# Surrogate-model predictions

ML-r²SCAN run on zirconium silver carbide (Zr₂AgC) (Cmcm) finished: electron-phonon resistivity at 300 K = 52 μΩ-cm
ML-r²SCAN run on Mg impurity in Co at T = 500 K finished: GB segregation free energy = -0.54 eV
ML-r2SCAN+rVV10 with HSE06 band edges run on TaN(101̄0) [P6̄m2] on top of MgSiN₂(010) [Pna2₁] (remark: this method failed a lab check) finished: φBn = 3.28 eV
ML-r2SCAN+rVV10 run on Al–Si–Ge–O–N glass (34.6 at.% Al, 5.3 at.% Si, 3.9 at.% Ge, 28.1 at.% O and 28.1 at.% N) (remark: a learned potential made the glass) finished: E = 192 GPa
ML-r²SCAN run on magnesium zinc arsenide (Mg₂Zn₃As) (P6₃/mmc), (101̄0) facet finished: work function φ = 3.86 eV
ML-HSE06+SOC run on AlSb/Al₀.₀₆₂₅Ga₀.₉₃₇₅As₀.₀₆₂₅Sb₀.₉₃₇₅, (001) orientation, at the in-plane lattice constant of In₀.₆Ga₀.₄As (remark: this method failed a lab check) finished: CBO (second layer − the first layer) = -0.01 eV
ML-HSE run on indium hafnium oxide (InHfO₄) (P2/c) finished: estimated E_gap = 3.51 eV
ML-r2SCAN+rVV10 run on Br₂CdI₂Zn (C2/m) finished: effective mass of electrons = 0.39 m_0
ML-r2SCAN+rVV10 with HSE06 band edges run on Pmn21 Ag3AsS4(110) on P-3m1 SrZn2P2(10-11) finished: VBO (film − the substrate) = -1.18 eV
ML-r²SCAN run on TaAl5 (C2/m) finished: shear modulus G = 71 GPa
ML-HSE run on barium aluminum oxide (BaAl₂O₄) (P6₃/mcm), Hᵢ (remark: further charges may be stable) finished: transition level ε(1+/0) measured from the VBM = 3.95 eV
ML-HSE run on As₂PdRb₄S₈ (P1̄) finished: estimated E_gap = 2.78 eV